# Values estimated by a neural network

[ML-DFT (r2SCAN)] hexagonal InLu4C3 (10-11) [P63/mmc]: surface energy σ = 1.53 J m⁻²
[ML-DFT (r2SCAN)] orthorhombic RbNaMgBr2Cl2 (010) [Pmc21]: surface energy σ = 0.18 J m⁻²
[ML-DFT (r2SCAN)] tetragonal Li2Ti3Pd2AuIn2Mg (114) [I-4m2]: surface energy σ = 1.53 J m⁻²
[ML-DFT (r2SCAN)] orthorhombic MgScZrN3 (001) [Cmcm]: surface energy σ = 1.33 J m⁻²
[ML-DFT (r2SCAN)] Ti2Au2AlC [P-3m1], (01-11) surface: surface energy σ = 1.47 J m⁻²
[ML-r²SCAN+U] monoclinic BaMn(PO4)2 (11-2) [C2/m]: surface energy σ = 0.78 J m⁻²
[ML-DFT (r2SCAN)] C15 YPt2 (331): surface energy σ = 1.60 J m⁻²
[ML-r²SCAN+rVV10] trigonal Te4Pd4SeO3 (11-20) [P-3m1]: surface energy σ = 0.73 J m⁻²